Predictions of a model fitted to DFT for possibly hypothetical materials (not first-principles results):

We ran ML-r2SCAN meta-GGA on neutral V_Pd in PdHf4P (No. 124) (Pd-rich regime) and found that its defect formation energy is 2.60 eV.
When a neutral S vacancy in Bi2MgS4 (Fd-3m) (S-rich) is calculated with ML-r²SCAN+rVV10, the defect formation energy is 2.36 eV.
When neutral V_N in CeLi2N2 (No. 142) (N-rich regime) is calculated with ML-r2SCAN meta-GGA, the defect formation energy is 3.00 eV.
We ran ML-r2SCAN meta-GGA on a neutral S vacancy in Mn5Fe2S8 (I4/mmm) (S-rich) and found that its defect formation energy is 2.55 eV.